A fitted model's guesses for possibly hypothetical materials

| formula | space group | functional | k-linear spin-splitting coefficient of the valence band [eV Å] |
|---|---|---|---|
| triclinic KFeHAlP2O9 | No. 2 | ML-r²SCAN + spin-orbit coupling | 0.0000 |